Neural-network predictions for materials that may not exist (not simulated directly):

Within ML-r²SCAN, trigonal As6 Ba1 Y2 Zn6 (P-31m) is found to have an energy of the lowest plasmon mode of 14.1 eV.
Co4SeS3 (P-6m2) was studied in ML-r²SCAN, where its absorptive part of the interband relative permittivity at 0.5 eV equals 43.2.
orthorhombic F1 Sr1 Te1 (Immm) was studied in ML-HSE, where its estimated E_g^dir (with SOC) equals 1.16 eV.
tetragonal In1 Nb1 Re1 Ta1 (P4/nmm) was studied in ML-r²SCAN, where its logarithmic volume derivative of the magnetic moment equals 4.68.
Within ML-r²SCAN, tetragonal Ga18 Ge1 Hf3 Pt2 (I4/mmm) is found to have a resistivity–mean free path product along the best axis of 15.1 ×10⁻¹⁶ Ω m².
Within ML-r2SCAN+rVV10, rhombohedral ordered SrSe0.5S0.5 (R3m) is found to have a V/N of 29.6 Å3/atom.
cubic C2 Ni4 Si1 Sn1 (I-43m) was studied in ML-r²SCAN, where its sound velocity v_T (shear mode) equals 2.75 km/s.
Within ML-r²SCAN, tetragonal Cu6 Pt1 Te1 (P4/mmm) is found to have an absorptive part of the interband relative permittivity at 1.25 eV of 26.6.